Estimates, from a fitted model

ML-estimated energy gap [electronvolts]:
RbPd$_2$Cl$_{0.44}$Br$_{4.56}$ is 1.57
SnMn$_2$Se$_6$ is 1.00
ScPbBrO2 is 3.42
Ge2TeAs2 is 0.61
Ba$_{2.3}$VCu$_{0.7}$O$_{4.8}$ is 1.44
Zr0.99Fe0.01O2 is 5.17
Ga$_{0.84}$Cr$_{0.16}$Te (P$\bar{6}$m2, No. 187) is 0.96
NdNb₀.₇₅V₀.₂₅O₄ is 3.90
rhombohedral SnBaK₂Se₄ (R3c, No. 161) is 2.53
Ti3ZnBi2O10 is 3.14
Si$_2$Ag$_6$Se$_7$ is 1.71
Si0.96Ge0.04P is 1.79
NiHo2O4 is 3.29
Gd$_{15}$B$_8$N$_{25}$ is 2.99
Cd0.05Ga0.95Sb0.91Te0.09 is 0.75
SnCdK$_2$Te$_4$ (I$\bar{4}$2m, No. 121) is 1.34
Al$_{0.1}$Ga$_{0.9}$N is 3.55
La$_{2.96}$Sm$_{0.04}$AlO$_6$ is 5.61
AgCoNd$_3$Rb$_3$S$_8$ is 1.67
SrAs$_2$ (I4$_1$22, No. 98) is 0.98
Be$_{0.04}$In$_{0.96}$S$_{0.1}$As$_{0.9}$ is 0.60
ZnGeSb$_2$ is 0.54
ScAgAs$_2$O$_6$ (P$\bar{3}$1c, No. 163) is 3.52
Rb$_{0.18}$Cs$_{0.82}$EuAlF$_6$ is 4.23